Surrogate-model predictions

corundum (Al2O3), Cl–O defect pair (Cl_O–O_i); ML-estimated HSE06; binding energy of the complex (Fermi level in the middle of the gap, positive means attraction): 1.16 eV
β-Si3N4, Sn–Sn defect pair (SnSi–SnSi); estimated HSE06 (remark: shallow levels aren't counted); ε(0/2−) − Ev: 4.11 eV
GaP (F-43m), Co migration by the interstitial mechanism, zinc-blende, charge 0; ML-r²SCAN; migration barrier: 0.39 eV
alpha-quartz SiO2 (P3221), Sc on Si's site next to a vacancy of O; surrogate HSE06; binding energy of the complex (neutral pair from neutral constituents, positive means attraction): 2.83 eV